Estimates from a network trained on simulations for real and hypothetical materials (not calculations)

When Mo2O7P2 (P21/c) is calculated with ML-r2SCAN+U (remark: without LO-TO splitting), the highest Γ-point phonon frequency is 1200 cm^-1.
When Ge7Se9 (Pm) is calculated with ML-r²SCAN (remark: without LO-TO splitting), the highest Γ-point phonon frequency is 254 cm^-1.
When Mn2S14SnY6 (Pnma) is calculated with ML-r2SCAN+rVV10 (remark: without LO-TO splitting), the highest Γ-point phonon frequency is 387 cm^-1.
We ran ML-HSEsol on In4S4Si (Pa-3) (remark: without LO-TO splitting) and found that its highest Γ-point phonon frequency is 417 cm^-1.
We ran ML-r²SCAN on F3La (P63/m) (remark: without LO-TO splitting) and found that its highest Γ-point phonon frequency is 419 cm^-1.
We ran ML-r²SCAN on Ca3In3N5 (P-1) (remark: without LO-TO splitting) and found that its highest Γ-point phonon frequency is 647 cm^-1.
When F6HfSn (Pnnm) is calculated with ML-r2SCAN+rVV10 (remark: without LO-TO splitting), the highest Γ-point phonon frequency is 618 cm^-1.
We ran ML-r²SCAN on As2BaNbO9 (Ima2) (remark: without LO-TO splitting) and found that its highest Γ-point phonon frequency is 955 cm^-1.